Neural-network predictions for real and hypothetical materials:

[ML-r²SCAN with hybrid band edges] monolayer WS2 covered by Hf0.6Sc0.4O1.8 (remark: a learned potential made the glass; this method failed a lab check): conduction band discontinuity (Hf0.6Sc0.4O1.8 relative to WS2) = 2.11 eV
[ML-r²SCAN with hybrid band edges] monolayer WS2 covered by BeZrO3 (remark: a learned potential made the glass; this method failed a lab check): conduction band discontinuity (BeZrO3 relative to WS2) = 2.01 eV
[ML-r²SCAN with hybrid band edges] Si covered by Zn0.8Sc0.2O1.1 (remark: a learned potential made the glass; this method failed a lab check): conduction band discontinuity (Zn0.8Sc0.2O1.1 relative to Si) = -0.37 eV
[ML-r²SCAN with hybrid band edges] SiGe3 covered by Ta0.8Ca0.2O2.2 (remark: a learned potential made the glass; this method failed a lab check): conduction band discontinuity (Ta0.8Ca0.2O2.2 relative to SiGe3) = 1.51 eV
[ML-r²SCAN with hybrid band edges] 4H-SiC covered by Ta2Y2O7 (remark: a learned potential made the glass; this method failed a lab check): conduction band discontinuity (Ta2Y2O7 relative to 4H-SiC) = 0.20 eV
[ML-r²SCAN with hybrid band edges] amorphous Al0.8Si0.2O0.64N0.64 on monolayer MoS2 (remark: a learned potential made the glass; this method failed a lab check): conduction band discontinuity (Al0.8Si0.2O0.64N0.64 relative to MoS2) = 1.89 eV
[ML-r²SCAN with hybrid band edges] monolayer MoS2 covered by Zr0.6Si0.4O1.71N0.19 (remark: a learned potential made the glass; this method failed a lab check): conduction band discontinuity (Zr0.6Si0.4O1.71N0.19 relative to MoS2) = 1.92 eV
[ML-r²SCAN with hybrid band edges] InGaAs2 covered by Sn0.7Nb0.3O1.84N0.2 (remark: a learned potential made the glass; this method failed a lab check): conduction band discontinuity (Sn0.7Nb0.3O1.84N0.2 relative to InGaAs2) = 0.79 eV
[ML-r²SCAN with hybrid band edges] Si covered by Tb0.6Mg0.4O0.79N0.34 (remark: a learned potential made the glass; this method failed a lab check; 4f levels left out): conduction band discontinuity (Tb0.6Mg0.4O0.79N0.34 relative to Si) = 0.99 eV
[ML-r²SCAN with hybrid band edges] GaN covered by Hf0.7Sm0.3O1.85 (remark: a learned potential made the glass; this method failed a lab check; 4f levels left out): conduction band discontinuity (Hf0.7Sm0.3O1.85 relative to GaN) = 1.76 eV
[ML-r²SCAN with hybrid band edges] monolayer MoSe2 covered by HfxTi1−xO2 (x = 0.9) (remark: a learned potential made the glass; this method failed a lab check): conduction band discontinuity (Hf0.9Ti0.1O2 relative to MoSe2) = 1.52 eV
[ML-r²SCAN with hybrid band edges] monolayer WS2 covered by SiO1.71N0.19 (remark: a learned potential made the glass; this method failed a lab check): conduction band discontinuity (Si1O1.71N0.19 relative to WS2) = 2.69 eV
[ML-r²SCAN with hybrid band edges] InSb covered by Si0.7Sr0.3O1.24N0.31 (remark: a learned potential made the glass; this method failed a lab check): conduction band discontinuity (Si0.7Sr0.3O1.24N0.31 relative to InSb) = 3.83 eV
[ML-r²SCAN with hybrid band edges] Si covered by TixSi1−xO2 (x = 0.7) (remark: a learned potential made the glass; this method failed a lab check): conduction band discontinuity (Ti0.7Si0.3O2 relative to Si) = 0.53 eV
[ML-r²SCAN with hybrid band edges] InAs covered by Al2Hf2O7 (remark: a learned potential made the glass; this method failed a lab check): conduction band discontinuity (Al2Hf2O7 relative to InAs) = 3.62 eV
[ML-r²SCAN with hybrid band edges] monolayer MoTe2 covered by Si0.8In0.2O1.9 (remark: a learned potential made the glass; this method failed a lab check): conduction band discontinuity (Si0.8In0.2O1.9 relative to MoTe2) = 0.89 eV
[ML-r²SCAN with hybrid band edges] GaN covered by SiTiO4 (remark: a learned potential made the glass; this method failed a lab check): conduction band discontinuity (SiTiO4 relative to GaN) = 1.61 eV
[ML-r²SCAN with hybrid band edges] amorphous Ti0.8Ge0.2O2 on GaN (remark: a learned potential made the glass; this method failed a lab check): conduction band discontinuity (Ti0.8Ge0.2O2 relative to GaN) = 0.91 eV
[ML-r²SCAN with hybrid band edges] amorphous Sc0.7Mg0.3O0.82N0.35 on 4H-SiC (remark: a learned potential made the glass; this method failed a lab check): conduction band discontinuity (Sc0.7Mg0.3O0.82N0.35 relative to 4H-SiC) = 0.08 eV
[ML-r²SCAN with hybrid band edges] SiGe3 covered by HfxZr1−xO2 (x = 0.6) (remark: a learned potential made the glass; this method failed a lab check): conduction band discontinuity (Hf0.6Zr0.4O2 relative to SiGe3) = 2.09 eV
[ML-r²SCAN with hybrid band edges] InAlAs2 covered by Nb2Pt2O7 (remark: a learned potential made the glass; this method failed a lab check): conduction band discontinuity (Nb2Pt2O7 relative to InAlAs2) = 0.48 eV
[ML-r²SCAN with hybrid band edges] SiGe3 covered by TiS1.71P0.19 (remark: a learned potential made the glass; this method failed a lab check): conduction band discontinuity (Ti1S1.71P0.19 relative to SiGe3) = 0.90 eV
[ML-r²SCAN with hybrid band edges] GaN covered by Zr0.7Y0.3O1.85 (remark: a learned potential made the glass; this method failed a lab check): conduction band discontinuity (Zr0.7Y0.3O1.85 relative to GaN) = 1.40 eV
[ML-r²SCAN with hybrid band edges] InGaAs2 covered by Zn0.8Zr0.2O1.2 (remark: a learned potential made the glass; this method failed a lab check): conduction band discontinuity (Zn0.8Zr0.2O1.2 relative to InGaAs2) = 0.93 eV
[ML-r²SCAN with hybrid band edges] Ge7Sn covered by Ge0.8Ta0.2O2.1 (remark: a learned potential made the glass; this method failed a lab check): conduction band discontinuity (Ge0.8Ta0.2O2.1 relative to Ge7Sn) = 2.02 eV
[ML-r²SCAN with hybrid band edges] amorphous Y0.6Ti0.4O1.7 on Si (remark: a learned potential made the glass; this method failed a lab check): conduction band discontinuity (Y0.6Ti0.4O1.7 relative to Si) = 1.03 eV
[ML-r²SCAN with hybrid band edges] In2AsP covered by Si0.6Hf0.4O1.71N0.19 (remark: a learned potential made the glass; this method failed a lab check): conduction band discontinuity (Si0.6Hf0.4O1.71N0.19 relative to In2AsP) = 3.83 eV
[ML-r²SCAN with hybrid band edges] monolayer WSe2 covered by Pr0.5Si0.5O1.07N0.46 (remark: a learned potential made the glass; this method failed a lab check; 4f levels left out): conduction band discontinuity (Pr0.5Si0.5O1.07N0.46 relative to WSe2) = 2.24 eV
[ML-r²SCAN with hybrid band edges] 4H-SiC covered by Hf0.8Zr0.2O1.22N0.52 (remark: a learned potential made the glass; this method failed a lab check): conduction band discontinuity (Hf0.8Zr0.2O1.22N0.52 relative to 4H-SiC) = 0.04 eV
[ML-r²SCAN with hybrid band edges] 4H-SiC covered by Pr0.7Sn0.3O1.65 (remark: a learned potential made the glass; this method failed a lab check; 4f levels left out): conduction band discontinuity (Pr0.7Sn0.3O1.65 relative to 4H-SiC) = -0.58 eV
[ML-r²SCAN with hybrid band edges] monolayer WSe2 covered by Hf0.7Y0.3O1.85 (remark: a learned potential made the glass; this method failed a lab check): conduction band discontinuity (Hf0.7Y0.3O1.85 relative to WSe2) = 1.97 eV
[ML-r²SCAN with hybrid band edges] Si covered by Ba2Ta2O7 (remark: a learned potential made the glass; this method failed a lab check): conduction band discontinuity (Ba2Ta2O7 relative to Si) = 1.38 eV